{"formula": "amorphous Fe–Ta–B (43 at.% Fe, 29 at.% Ta and 28 at.% B)", "xc": "ML-DFT (r2SCAN)", "remark": "a learned potential made the glass", "formation energy [eV/atom]": -0.08}
{"formula": "SrSiN2", "sg": "Pna2_1, #33", "case": "nitrogen-on-silicon antisite, at the defect's most favorable μ limit", "xc": "ML-r²SCAN with HSE06 band edges", "remark": "further charges may be stable", "formation energy for E_F in the middle of the band gap [eV]": 7.17}
{"formula": "K2PaNpO6", "sg": "Fm-3m, #225", "case": "potassium diffusing interstitially, ion charge: 2, path: the easiest", "xc": "ML-r²SCAN on a learned potential's paths", "diffusion energy barrier [eV]": 0.38}
{"formula": "Ca3Ir2H2", "sg": "Cmmm, #65", "xc": "ML-hybrid DFT (HSE06)", "E_form [eV/atom]": -0.47}